Estimates, from a fitted model

Columns: ML-estimated fundamental gap [electron volts]; ML-estimated Debye temperature [K]
Cs<sub>2</sub>AgBiBr<sub>2.4</sub>I<sub>3.6</sub>, 2.1, 123
NaLa<sub>0.04</sub>Yb<sub>0.96</sub>P<sub>2</sub>S<sub>6</sub>, 1.8, 233
Na2SrGe2S6, 3.0, 247
Cu<sub>0.6256</sub>K<sub>0.0544</sub>Ga<sub>0.64</sub>Ge<sub>0.35</sub>S<sub>2</sub>, 2.5, 316
Sn2H2O3, 3.1, 237
Ga1.7Sb0.3Te0.3, 0.70, 222
Br4 K2 Tm1, 1.9, 151
B2 In1 K3 O6, 4.3, 369
Ba3 P4 S16 Sm2 (Pbcn), 3.3, 243
Ir2 O6 Si1 (C2/c), 1.2, 441
Sn2SbSe0.31S1.69I3, 1.6, 146
Fm-3m AgSbO<sub>0.02</sub>S<sub>1.98</sub>, 1.8, 165
In<sub>3</sub>As<sub>0.95</sub>B<sub>0.05</sub>S<sub>3</sub>, 1.8, 206
As1 K3 Nb2 S11, 2.1, 223
Nd2 O10 Sr1 Ti3, 3.3, 511
IrS1.88Se0.12, 0.9, 326
Cu2 In1 S6 Te2 Tl1, 1.3, 211
Sm0.1Al1.9O3, 7.7, 862
In2 P4 Sr3, 1.4, 280
B1 Ga1 N2, 4.8, 864
Ag1 Ge1 La3 Se7, 2.0, 226
As4 B1 K1 O8, 3.9, 264
Cl8 Dy2 Hg3 S2, 3.6, 146
Na1 P1 S4 Ti1, 1.6, 262